Estimated by a model fitted to DFT

{"formula": "La(001)/Si-ended W5Si3-structured Mo5Si3(110) interface", "xc": "ML-r2SCAN+rVV10", "remark": "this method has passed no lab check, and failed one on pairs that react", "W_sep [J/m²]": 2.72}
{"formula": "P-3m1 ZrSe2(0001) on P-3m1 SrMg2As2(0001)", "xc": "ML-r2SCAN+rVV10", "W_sep [J/m²]": 0.5}
{"formula": "orthorhombic CaSnO3(001) covered by BiFeO3(11-20)", "xc": "ML-r2SCAN+rVV10", "W_sep [J/m²]": 3.02}
{"formula": "Cu2ZnGeS4(110) covered by CeO2(110)", "xc": "ML-r2SCAN+rVV10", "W_sep [J/m²]": 0.76}
{"formula": "TiGa3(001) covered by YH2(111)", "xc": "ML-r2SCAN+rVV10", "W_sep [J/m²]": 1.9}
{"formula": "hexagonal Co(10-11) covered by Ta2C(0001)", "xc": "ML-r2SCAN+rVV10", "W_sep [J/m²]": 5.2}
{"formula": "KN3(001) covered by SrMg(100)", "xc": "ML-r2SCAN+rVV10", "remark": "this method failed a lab check: work of separation", "W_sep [J/m²]": 0.63}
{"formula": "Ca(111) on La2O3(0001) (A-type sesquioxide structure)", "xc": "ML-r2SCAN+rVV10", "remark": "this method failed a lab check: a work of adhesion's change between two substrates", "W_sep [J/m²]": 1.14}
{"formula": "AgMg(110)/orthorhombic perovskite-structured LaGaO3(120) interface", "xc": "ML-r2SCAN+rVV10", "remark": "this method failed a lab check: a work of adhesion's change between two substrates", "W_sep [J/m²]": 1.27}
{"formula": "La(111)/rhombohedral perovskite-structured LaAlO3(10−14) interface", "xc": "ML-r2SCAN+rVV10", "remark": "this method failed a lab check: a work of adhesion's change between two substrates", "W_sep [J/m²]": 1.96}
{"formula": "Pm-3m LiTl(111) on P63/mmc Hf(0001)", "xc": "ML-r2SCAN+rVV10", "W_sep [J/m²]": 2.22}
{"formula": "Pm-3m HfIr3(110) on P21/m Bi2In4S9(001)", "xc": "ML-r2SCAN+rVV10", "remark": "this method failed a lab check: work of separation", "W_sep [J/m²]": 2.84}
{"formula": "LaRu2(100) covered by Ti(0001)", "xc": "ML-r2SCAN+rVV10", "W_sep [J/m²]": 4.26}
{"formula": "Ti3InN(100) covered by YIr2(100)", "xc": "ML-r2SCAN+rVV10", "W_sep [J/m²]": 3.83}
{"formula": "rhombohedral Al2O3(01-12) covered by Ta5Si3(110)", "xc": "ML-r2SCAN+rVV10", "remark": "this method failed a lab check: work of separation", "W_sep [J/m²]": 2.39}
{"formula": "V(110) covered by AuSn4(001)", "xc": "ML-r2SCAN+rVV10", "W_sep [J/m²]": 3.02}
{"formula": "LiTl(110) covered by Ru(0001)", "xc": "ML-r2SCAN+rVV10", "W_sep [J/m²]": 2.83}
{"formula": "K2PtS2(011) covered by TiGa3(101)", "xc": "ML-r2SCAN+rVV10", "remark": "this method failed a lab check: work of separation", "W_sep [J/m²]": 0.65}
{"formula": "CuGaSe2(110) covered by Cu(111)", "xc": "ML-r2SCAN+rVV10", "remark": "this method failed a lab check: work of separation", "W_sep [J/m²]": 1.46}
{"formula": "Na(110) covered by Pt2Si(112)", "xc": "ML-r2SCAN+rVV10", "W_sep [J/m²]": 1.96}
{"formula": "CdGeAs2(100) covered by WC(10-10)", "xc": "ML-r2SCAN+rVV10", "remark": "this method failed a lab check: work of separation", "W_sep [J/m²]": 1.76}
{"formula": "Cmcm TaB(111) on P63/mmc Ho(0001)", "xc": "ML-r2SCAN+rVV10", "W_sep [J/m²]": 3.55}
{"formula": "Li2Se(110) covered by Pt2Ge(10-10)", "xc": "ML-r2SCAN+rVV10", "remark": "this method failed a lab check: work of separation", "W_sep [J/m²]": 1.09}
{"formula": "TaB(010) covered by Pd(111)", "xc": "ML-r2SCAN+rVV10", "W_sep [J/m²]": 5.48}